Estimates from a network trained on simulations.

| Compound | Theory | Remark | W_sep [J m⁻²] |
|---|---|---|---|
| bilayer Ta2SiS2 | ML-r2SCAN+rVV10 | this method failed a lab check | 0.374 |
| bilayer Zr2SiAsSe2 | ML-r2SCAN+rVV10 | this method failed a lab check | 0.417 |
| Th3WS8 in bilayer form | ML-r2SCAN+rVV10 | this method failed a lab check | 0.333 |
| KC2H3O3 in bilayer form | ML-r2SCAN+rVV10 | this method failed a lab check | 0.223 |
| SnSb2Te4 in bilayer form | ML-r2SCAN+rVV10 | this method failed a lab check | 0.326 |
| bilayer CuTe | ML-r2SCAN+rVV10 | this method failed a lab check | 0.344 |
| Sb2AsS2 in bilayer form | ML-r2SCAN+rVV10 | this method failed a lab check | 0.388 |
| ZnTl2Se4 in bilayer form | ML-r2SCAN+rVV10 | this method failed a lab check | 0.323 |
| SbAsO3 in bilayer form | ML-r2SCAN+rVV10 | this method failed a lab check | 0.358 |
| TaNi2Te2 in bilayer form | ML-r2SCAN+rVV10 | this method failed a lab check | 0.371 |
| bilayer SnAs2 | ML-r2SCAN+rVV10 | this method failed a lab check | 0.350 |
| ScOBr in bilayer form | ML-r2SCAN+rVV10 | this method failed a lab check | 0.213 |
| TaNi2TeSe in bilayer form | ML-r2SCAN+rVV10 | this method failed a lab check | 0.366 |
| AlSiSe3 in bilayer form | ML-r2SCAN+rVV10 | this method failed a lab check | 0.246 |
| bilayer BiF3 | ML-r2SCAN+rVV10 | this method failed a lab check | 0.432 |
| AlGaS3 in bilayer form | ML-r2SCAN+rVV10 | this method failed a lab check | 0.271 |
| TaRuTe4 in bilayer form | ML-r2SCAN+rVV10 | this method failed a lab check | 0.365 |
| V2Te2O7F2 in bilayer form | ML-r2SCAN+rVV10 | this method failed a lab check | 0.795 |
| CdNiTe4 in bilayer form | ML-r2SCAN+rVV10 | this method failed a lab check | 0.489 |
| SrI2 in bilayer form | ML-r2SCAN+rVV10 | this method failed a lab check | 0.180 |
| bilayer YCl3 | ML-r2SCAN+rVV10 | this method failed a lab check | 0.149 |
| LiBiP2S6 in bilayer form | ML-r2SCAN+rVV10 | this method failed a lab check | 0.237 |
| ScAgP2Se6 in bilayer form | ML-r2SCAN+rVV10 | this method failed a lab check | 0.253 |
| CuGaTi2Se6 in bilayer form | ML-r2SCAN+rVV10 | this method failed a lab check | 0.330 |
| HgBr2 in bilayer form | ML-r2SCAN+rVV10 | this method failed a lab check | 0.234 |
| TiCl2 in bilayer form | ML-r2SCAN+rVV10 | this method failed a lab check | 0.198 |
| bilayer Nb3GeSe6 | ML-r2SCAN+rVV10 | this method failed a lab check | 0.372 |
| TaZrSe2 in bilayer form | ML-r2SCAN+rVV10 | this method failed a lab check | 0.482 |
| CoPtS4 in bilayer form | ML-r2SCAN+rVV10 | this method failed a lab check | 0.683 |
| VSiS3 in bilayer form | ML-r2SCAN+rVV10 | this method failed a lab check | 0.277 |
| MnSO3(H2O) in bilayer form | ML-r2SCAN+rVV10 | this method failed a lab check | 0.404 |
| AgIO3 in bilayer form | ML-r2SCAN+rVV10 | this method failed a lab check | 0.739 |